Rough figures, taken from calculations and perturbed at random

diamond cubic Si, arsenic–arsenic complex (As_Si–As_Si)
functional: approximate DFT-HSE06
(2+/1+) defect level above the top of the valence band: 0.52 eV

4H-SiC (#186), boron–carbon complex (B_Si–C_Si)
functional: approximate DFT-HSE06
acceptor ionization energy (0/1-): 1.25 eV

m-ZrO2, calcium–magnesium complex (Ca_Zr–Mg_Zr)
functional: approximate DFT-HSE06
remark: the host may rearrange around Ca_Zr–Mg_Zr(0); the host may rearrange around Ca_Zr(0)
binding energy Eb for Ca_Zr^0 + Mg_Zr^0 → (Ca_Zr-Mg_Zr)^0 (energy released on pairing): 0.72 eV

β-Ga2O3 (C2/m), Li on Ga's site next to N on O's site
functional: approximate DFT-HSE06
binding energy Eb for neutral pair from neutral constituents (energy released on pairing): 1.89 eV

hexagonal GaN, calcium–iron complex (Ca_Ga–Fe_Ga)
functional: approximate DFT-HSE06
binding energy Eb for Ca_Ga^1- + Fe_Ga^0 → (Ca_Ga-Fe_Ga)^1- (energy released on pairing): 0 eV

cubic Sc2O3, nitrogen–silicon complex (N_O–Si_Sc)
functional: approximate DFT-HSE06
binding energy Eb for N_O^1+ + Si_Sc^1+ → (N_O-Si_Sc)^2+ (energy released on pairing): 0.73 eV

monoclinic HfZrO4 (#7), aluminum–gallium complex (Al_Hf–Ga_Hf), an ordered alloy
functional: approximate DFT-HSE06
remark: the host may rearrange around Al_Hf–Ga_Hf(0)
(0/2-) defect level above the top of the valence band: 1.95 eV

monoclinic Al2O3 (#12), silver interstitial migration, θ-phase, q=+1
functional: approximate DFT-r2SCAN
remark: The lowest form's or the saddle's largest moves, in the smaller cell and then in HSE06, add up to over 0.8 Å, so HSE06's value is less sure
migration barrier height along [0 1 0]: 0.09 eV

zinc-blende GaAs, gallium–silicon complex (Ga_As–Si_As)
functional: approximate DFT-HSE06
binding energy Eb for Ga_As^1+ + Si_As^1- + h⁺ → (Ga_As-Si_As)^1+ (energy released on pairing): 0.44 eV

Ge-I, divacancy (Va_Ge–Va_Ge)
functional: approximate DFT-HSE06
(3-/4-) defect level above the top of the valence band: 0.51 eV

HfO2 (Pca21), Fe migration by the interstitial mechanism, polar orthorhombic, charge +3, unpaired electrons: 1
functional: approximate DFT-HSE06
remark: If the spin changes on the way, to 5 unpaired electrons, the barrier in r2SCAN could be as low as 2.20 eV; If the spin changes on the way, to 5 unpaired electrons, the barrier in HSE06 could be as low as 2.04 eV; If the spin changes on the way, to 3 unpaired electrons, the barrier in r2SCAN in the smaller cell could be as low as 2.30 eV
migration barrier height along [0 0 1]: 2.98 eV

CaF2 (Fm-3m), Na on Ca's site next to a vacancy of Ca
functional: approximate DFT-HSE06
binding energy Eb for Na_Ca^1- + Va_Ca^1- → (Na_Ca-Va_Ca)^2- (energy released on pairing): -0.34 eV

InGaZnO4 (P2/m), Al on Ga's site next to Al on Zn's site, an ordered alloy
functional: approximate DFT-HSE06
binding energy Eb for Fermi energy at mid-gap (energy released on pairing): 0.06 eV

zinc-blende AlAs (F-43m), C on As's site next to a vacancy of Al
functional: approximate DFT-HSE06
remark: C_As–v_Al can rearrange into a lower defect; v_Al can rearrange into a lower defect
binding energy Eb for C_As^1- + Va_Al^0 → (C_As-Va_Al)^1- (energy released on pairing): -0.32 eV

MgO (Fm-3m), N on O's site next to Na on Mg's site
functional: approximate DFT-HSE06
(1-/2-) defect level above the top of the valence band: 3.79 eV

cubic C (#227), gold interstitial migration, diamond-cubic, q=+1
functional: approximate DFT-HSE06
ΔEm for 3D migration: 5.17 eV

beta-Si3N4, phosphorus–vacancy complex (P_Si–Va_Si)
functional: approximate DFT-HSE06
remark: the host may rearrange around P_Si–v_Si(0); the host may rearrange around P_Si–v_Si(-1); P_Si–v_Si can rearrange into a lower defect
acceptor ionization energy (0/1-): 1.2 eV

sinoite (Si2N2O), vacancy–hydrogen complex (Va_Si–H_i)
functional: approximate DFT-HSE06
remark: v_Si–H_i(-3) may not be converged
(2-/3-) defect level above the top of the valence band: 3.16 eV

alpha-quartz SiO2, fluorine–phosphorus complex (F_O–P_Si)
functional: approximate DFT-HSE06
remark: F_O–P_Si(+2) may not be converged
binding energy Eb for F_O^1+ + P_Si^1+ → (F_O-P_Si)^2+ (energy released on pairing): -1 eV

2H-AlN, titanium–zirconium complex (Ti_Al–Zr_Al)
functional: approximate DFT-HSE06
binding energy Eb for Ti_Al^1- + Zr_Al^0 → (Ti_Al-Zr_Al)^1- (energy released on pairing): 0.41 eV

h-BN (#194), aluminum–boron complex (Al_B–B_N)
functional: approximate DFT-HSE06
acceptor ionization energy (0/1-): 3.43 eV

alpha-quartz GeO2 (P3121), Y on Ge's site next to Y on Ge's site
functional: approximate DFT-HSE06
remark: Y_Ge–Y_Ge(-2) has rearranged away from the named sites; Y_Ge can rearrange into a lower defect
binding energy Eb for Y_Ge^1- + Y_Ge^1- → (Y_Ge-Y_Ge)^2- (energy released on pairing): 0 eV

tetragonal ZrSiO4 (#141), silver interstitial migration, zircon-type, q=+1
functional: approximate DFT-r2SCAN
migration barrier height along [0 0 1]: 0.11 eV

zinc-blende ZnS (F-43m), Ag on Zn's site next to a vacancy of S
functional: approximate DFT-HSE06
(1+/1-) defect level below the bottom of the conduction band: 2.34 eV

zinc-blende SiGe (F-43m), B on Ge's site next to interstitial H, an ordered alloy
functional: approximate DFT-HSE06
binding energy Eb for neutral pair from neutral constituents (energy released on pairing): 1.74 eV